Estimates, from a fitted model

# ML-estimated elastic constant C44 [gigapascals]; ML-estimated shear modulus [gigapascals]; ML-estimated bulk modulus B [GPa]
RuNiBa3O6: 40.9, 44.3, 107
Mn2LuF11: 20.5, 21.8, 30.7
BOF: 17.0, 18.7, 15.9
NiH2 [P42/mnm]: 78, 60, 143
Ni10Cs: 59, 53, 115
MgK4P8: 14.0, 15.5, 26.4
Tl4Ta3As3O17: 31.5, 33.2, 59
ZnFe4O7: 69, 65, 193
Zn2Si: 53, 51, 77
Nb2CuSr3O9: 59, 66, 142
Dy0.8Ho0.2: 24.4, 24.4, 40.2
Ti2Pr2O7: 75, 82, 169
Nd3Te3As: 23.5, 27.3, 50
RuS1.57O0.4: 101, 123, 196
Mg0.62Fe0.38O: 100, 88, 158
Zr0.9Ti0.1C0.91: 163, 167, 218
PtNiCr [Fm-3m]: 134, 104, 211
GaN0.9O0.1: 88, 104, 193
Y0.85Ce0.15Hg2: 33.6, 30.8, 73